{"formula": "orthorhombic MgBeGa₄", "sg": "#63", "xc": "ML-r²SCAN", "L*": 91.5}
{"formula": "MnAu14Al", "sg": "P4/mmm", "xc": "ML-r²SCAN", "L*": 83.0}
{"formula": "La3Be3IrPt2", "sg": "P-62m", "xc": "ML-r²SCAN", "L*": 74.4}
{"formula": "tetragonal HfTi₅Si", "sg": "#123", "xc": "ML-r²SCAN", "L*": 78.0}
{"formula": "orthorhombic YRhGa₄", "sg": "#51", "xc": "ML-r²SCAN", "L*": 81.8}
{"formula": "hexagonal YSi₂", "sg": "#191", "xc": "ML-r²SCAN", "L*": 86.5}
{"formula": "tetragonal V₅Mn₄Rh", "sg": "#123", "xc": "ML-r²SCAN", "L*": 76.0}
{"formula": "tetragonal Al₂NbGa₄", "sg": "#139", "xc": "ML-r²SCAN", "L*": 76.7}
{"formula": "monoclinic Ti₅Al₅Pt₅Rh₂Au₃", "sg": "#8", "xc": "ML-r²SCAN", "L*": 76.1}
{"formula": "tetragonal Ni₅Se₃O₂", "sg": "#84", "xc": "ML-r²SCAN", "L*": 76.8}
{"formula": "cubic MgPdPtFe", "sg": "#216", "xc": "ML-r²SCAN", "L*": 78.8}
{"formula": "monoclinic Mn₃Zn₂Ag₁₅", "sg": "#8", "xc": "ML-r²SCAN", "L*": 88.7}